Estimates from a network trained on simulations for real and hypothetical materials (not first-principles results).

| Formula | Symmetry | Functional | Cohesive energy of the solid [eV/atom] |
|---|---|---|---|
| La₃Co₇Sc₂ | R3̄m | ML-r²SCAN | 4.5 |